# A fitted model's guesses for real and hypothetical materials (not calculations)

K2Ca(SiO3)2 in R-3m was studied in ML-r2SCAN, where its ε_s equals 7.8.

Within ML-r2SCAN+U and HSE06, LaW3Fe4O12 in Im-3 is found to have an ε_s of 25.0.

Ti3Y4O12 in No. 159 was studied in ML-r2SCANh, where its ε_s equals 34.2.

Pd7Sn7BeSrF32 in No. 88 was studied in ML-r2SCAN, where its ε_s equals 16.3.

Li3BO3 in No. 14 was studied in ML-r2SCAN, where its ε_s equals 6.34.

Ba2Ca3O4Br2 in No. 139 was studied in ML-r2SCAN+rVV10 and HSE06, where its ε_s equals 15.5.

InAlTe2 in R3m was studied in ML-r2SCAN and r2SCAN+rVV10, where its ε_s equals 10.1.

BaLaYF8 in P21 was studied in ML-r2SCAN, where its ε_s equals 11.5.

Within ML-r2SCAN+rVV10 and HSE06, InAgAsO5 in No. 2 is found to have an ε_s of 10.4.

Within ML-r2SCAN, Hf4CaO9 in No. 12 is found to have an ε_s of 20.2.

Bi6Ta5BaSbO25 in No. 2 was studied in ML-r2SCAN, where its ε_s equals 63.6.

Within ML-r2SCAN, TiAlScO5 in No. 8 is found to have an ε_s of 20.0.

CaB2O4 in No. 122 was studied in ML-r2SCAN, where its ε_s equals 8.2.

Within ML-r2SCAN, V2CdBaO7 in No. 62 is found to have an ε_s of 11.8.

Within ML-r2SCAN and r2SCAN+rVV10, MgSm2Se4 in No. 227 is found to have an ε_s of 13.0.

Ca2BaO2F2 in I4/mmm was studied in ML-PBEsol+U, where its ε_s equals 17.8.

Within ML-B3LYP, Zn2Al2GeS7 in No. 216 is found to have an ε_s of 9.0.

Within ML-r2SCAN, BaSr(CN2)Br2 in Cm is found to have an ε_s of 7.5.

Within ML-r2SCAN, NaCdBiSe3 in Cm is found to have an ε_s of 25.8.

Within ML-r2SCAN+U+rVV10 and HSE06, TiCuCl3 in No. 36 is found to have an ε_s of 6.7.

Cd2BeSe3 in No. 9 was studied in ML-HSEsol, where its ε_s equals 9.2.

InGa2Se4 in Imm2 was studied in ML-r2SCAN and r2SCAN+rVV10, where its ε_s equals 15.9.

Mg12BeCd3Te4S12 in C2/c was studied in ML-r2SCAN and r2SCAN+rVV10, where its ε_s equals 8.4.

NbZrEuO6 in No. 163 was studied in ML-r2SCAN, where its ε_s equals 32.7.

Within ML-r2SCAN, Au3Pd2In5S10 in No. 4 is found to have an ε_s of 12.8.

FeNa6SiTe6 in No. 12 was studied in ML-r2SCANh, where its ε_s equals 10.3.

Within ML-r2SCAN and r2SCAN+rVV10, C6H4Cl2CuN2S in No. 11 is found to have an ε_s of 5.10.

Within ML-r2SCAN+U and HSE06, NiPb2O10P2 in No. 14 is found to have an ε_s of 10.8.

Within ML-r2SCAN, TaMg2ScO6 in No. 74 is found to have an ε_s of 20.0.

Cu2CoSiO5 in C2/m was studied in ML-r2SCAN+U and HSE06, where its ε_s equals 8.1.

Within ML-r2SCAN and r2SCAN+rVV10, Si2O3Cl2 in No. 5 is found to have an ε_s of 3.62.

Within ML-r2SCAN+U, with HSE06's ε∞, C5H4ClN3O2 in No. 62 is found to have an ε_s of 4.28.